Learned estimates of DFT results for materials that may not exist.

NaH [Cmcm]; ML-r²SCAN+rVV10; predicted volumetric deformation potential of the energy gap: -1.50 eV
Li2AuSiS4 [I-42m]; ML-r2SCAN; absorptive part of the interband relative permittivity at 3 eV: 0.79
Ti3Pd2Pt [P4/mmm]; ML-r2SCAN; root-mean-square Fermi velocity: 4.24 ×10⁵ m/s
NbVAuAl [F-43m]; ML-r2SCAN; absorptive part of the interband relative permittivity at 0.5 eV: 28.7